Surrogate-model predictions

compound & system & method & result \\
\hline
c-boron nitride & missing N atom paired with Fe at the B position (VN–FeB) & ML-estimated HSE06 hybrid DFT & association energy (positive means attraction) for n-type limit, E$_F$ = E$_c$ 4.08 eV \\
hexagonal lanthanum oxide & H interstitial paired with Ga at the O position (H$_\text{i}$–Ga$_\text{O}$) & ML-estimated HSE06 hybrid DFT & association energy (positive means attraction) for E$_F$ = E$_v$ + E$_g$/2 0.43 eV \\